crystal & symmetry & system & theory & remark & result \\
\hline
ErNi2Si2 & I4/mmm & (001) surface & ML-RPBE & - & Ead of H using RPBE -0.33 eV \\
glassy 31.7B₂O₃–56.1MgO–7.9Ta₂O₅–4.3La₂O₃ (mol%) & - & - & ML-DFT (r2SCAN) & a learned potential made the glass & dielectric constant κ (static) 9.3 \\